Machine-learning estimates, not calculations

{"formula": "theta-Al2O3", "sg": "C2/m", "case": "Sb on Al's site next to Te on O's site", "xc": "ML-DFT-HSE06", "pair binding energy (positive = bound) for EF at the CBM [eV]": 1.11}
{"formula": "baddeleyite (ZrO₂)", "case": "complex formed by tungsten at the zirconium position and calcium at the zirconium position", "xc": "ML-estimated DFT-HSE06", "pair binding energy (positive = bound) for Fermi level at the host's own trapped hole's level [eV]": 0.37}
{"formula": "h-BN", "sg": "P63/mmc", "case": "Ta on B's site next to interstitial Co", "xc": "ML-DFT-HSE06", "pair binding energy (positive = bound) for Ta_B•• + Coᵢ•• -> (Ta_B-Coᵢ)•••• [eV]": -1.95}
{"formula": "AlN", "case": "complex formed by manganese at the aluminum position and magnesium at the aluminum position", "xc": "surrogate DFT-HSE06", "remark": "shallow levels aren't counted", "(−/0) level relative to the valence band maximum [eV]": 1.84}
{"formula": "cubic Y2O3", "sg": "Ia-3", "case": "Ge on Y's site next to Ti on Y's site", "xc": "ML-estimated DFT-HSE06", "pair binding energy (positive = bound) for Ge_Y′′ + Ti_Y′ -> (Ge_Y-Ti_Y)′′′ [eV]": 0.31}
{"formula": "cubic diamond (C)", "case": "complex formed by iron at an interstitial site and a tin substitutional", "xc": "ML-estimated DFT-HSE06", "remark": "shallow levels aren't counted", "(+/2+) level relative to the valence band maximum [eV]": 1.04}
{"formula": "2H-WSe₂", "case": "complex formed by tantalum at the tungsten position and aluminum at the tungsten position", "xc": "estimated DFT-HSE06", "remark": "shallow levels aren't counted", "(2−/−) level relative to the valence band maximum [eV]": 0.73}
{"formula": "SiC", "sg": "P63mc", "case": "Cu migration by the vacancy mechanism, 4H, on Si's site, paired with a vacancy of Si, charge -2", "xc": "surrogate DFT-HSE06", "migration barrier [eV]": 3.36}
{"formula": "ZnO", "case": "complex formed by chlorine at the oxygen position and carbon at the oxygen position", "xc": "surrogate DFT-HSE06", "remark": "shallow levels aren't counted", "(+/3+) level relative to the valence band maximum [eV]": 0.36}
{"formula": "ferroelectric orthorhombic HfO₂", "case": "complex formed by tantalum at the hafnium position and niobium at the hafnium position", "xc": "estimated DFT-HSE06", "remark": "shallow levels aren't counted", "(8−/6−) level's depth below the conduction band minimum [eV]": 0.01}
{"formula": "β-Si₃N₄", "sg": "P6₃/m", "case": "complex formed by a silicon vacancy and niobium at the silicon position", "xc": "estimated DFT-HSE06", "remark": "shallow levels aren't counted", "(0/+) level relative to the valence band maximum [eV]": 0.29}
{"formula": "rocksalt TiC", "case": "diffusion of the W_C-V_C complex", "xc": "ML-estimated DFT-r2SCAN", "migration barrier [eV]": 4.83}
{"formula": "bulk 2H-MoS₂", "case": "Taᵢ diffusion, q=0", "xc": "ML-estimated DFT-HSE06", "migration barrier [eV]": 1.59}
{"formula": "Ge", "case": "complex formed by manganese at an interstitial site and a beryllium substitutional", "xc": "estimated DFT-HSE06", "pair binding energy (positive = bound) for EF at the VBM [eV]": 1.48}
{"formula": "GaP", "case": "Moᵢ diffusion, q=0", "xc": "ML-DFT-r2SCAN", "migration barrier [eV]": 1.15}
{"formula": "MgO", "case": "complex formed by nitrogen at an interstitial site and phosphorus at the oxygen position", "xc": "ML-DFT-HSE06", "pair binding energy (positive = bound) for P_O′ + Nᵢ′ -> (P_O-Nᵢ)′′ [eV]": -0.14}
{"formula": "rutile SnO₂", "case": "complex formed by tellurium at the oxygen position and silicon at the tin position", "xc": "ML-DFT-HSE06", "pair binding energy (positive = bound) for neutral pair from neutral constituents [eV]": 0.84}
{"formula": "α-quartz GeO₂", "sg": "P3₁21", "case": "complex formed by hydrogen at an interstitial site and zirconium at the germanium position", "xc": "ML-estimated DFT-HSE06", "pair binding energy (positive = bound) for Zr_Ge× + Hᵢ• -> (Zr_Ge-Hᵢ)• [eV]": 0.26}
{"formula": "ordered Hf₀.₅Zr₀.₅O₂", "sg": "Pc", "case": "complex formed by fluorine at an interstitial site and a zirconium vacancy, atomically ordered alloy", "xc": "ML-DFT-HSE06", "remark": "shallow levels aren't counted", "(−/0) level relative to the valence band maximum [eV]": 1.07}
{"formula": "InGaZnO₄", "sg": "P2/m", "case": "complex formed by potassium at the gallium position and aluminum at the indium position, atomically ordered alloy", "xc": "surrogate DFT-HSE06", "remark": "shallow levels aren't counted", "(−/0) level relative to the valence band maximum [eV]": 1.19}
{"formula": "sinoite (Si₂N₂O)", "case": "complex formed by tellurium at the oxygen position and phosphorus at the nitrogen position", "xc": "estimated DFT-HSE06", "pair binding energy (positive = bound) for P_N• + Te_O• -> (P_N-Te_O)•• [eV]": 0.76}
{"formula": "beta-Ga2O3", "sg": "C2/m", "case": "Sc on Ga's site next to Ti on Ga's site", "xc": "estimated DFT-HSE06", "pair binding energy (positive = bound) for EF at midgap [eV]": 0.11}
{"formula": "zircon-type HfSiO₄", "case": "Mnᵢ diffusion, q=+4", "xc": "estimated DFT-r2SCAN", "migration barrier [eV]": 0.9}
{"formula": "InP", "case": "complex formed by iron at an interstitial site and yttrium at the indium position", "xc": "ML-estimated DFT-HSE06", "pair binding energy (positive = bound) for neutral pair from neutral constituents [eV]": 0.15}
{"formula": "wurtzite BeO", "case": "diffusion of the Ga_O-V_O complex, q=-1", "xc": "surrogate DFT-HSE06", "migration barrier [eV]": 4.68}
{"formula": "GaN", "case": "complex formed by lithium at the gallium position and arsenic at the gallium position", "xc": "ML-predicted DFT-HSE06", "pair binding energy (positive = bound) for EF at the VBM [eV]": 0.77}
{"formula": "GaAs", "case": "Oᵢ diffusion, q=0", "xc": "surrogate DFT-r2SCAN", "migration barrier [eV]": 1.96}
{"formula": "zinc-blende AlAs", "sg": "F-43m", "case": "K on Al's site next to Mg on Al's site", "xc": "estimated DFT-HSE06", "remark": "shallow levels aren't counted", "(3−/2−) level relative to the valence band maximum [eV]": 1.46}
{"formula": "zincblende Si₀.₅Ge₀.₅", "case": "complex formed by nitrogen at an interstitial site and lutetium at the germanium position, atomically ordered alloy", "xc": "ML-predicted DFT-HSE06", "remark": "shallow levels aren't counted", "(−/0) level's depth below the conduction band minimum [eV]": 0.36}
{"formula": "2H-WS2", "sg": "P63/mmc", "case": "Ca on W's site next to Lu on W's site", "xc": "estimated DFT-HSE06", "pair binding energy (positive = bound) for Ca_W× + Lu_W′ -> (Ca_W-Lu_W)′ [eV]": 0.69}
{"formula": "ZrSiO4", "sg": "I41/amd", "case": "Cd on Si's site next to W on Si's site", "xc": "estimated DFT-HSE06", "pair binding energy (positive = bound) for EF at midgap [eV]": 1.39}
{"formula": "quartz (SiO₂)", "sg": "P3₂21", "case": "complex formed by lithium at an interstitial site and copper at the silicon position", "xc": "estimated DFT-HSE06", "pair binding energy (positive = bound) for Cu_Si′ + Liᵢ• -> (Cu_Si-Liᵢ)× [eV]": 1.91}